Surrogate-model predictions

* zinc-blende InP, defect pair of Si incorporated on the In sublattice and Sc incorporated on the In sublattice: ML-estimated DFT-HSE06 binding energy of the complex (positive = bound) for p-type limit, EF = Ev -0.01 eV
* bixbyite In2O3 (space group Ia-3), defect pair of an O interstitial and interstitial Fe: estimated DFT-HSE06 binding energy of the complex (positive = bound) for Fe_i[2+] + O_i[0] -> (Fe_i–O_i)[2+] 0.6 eV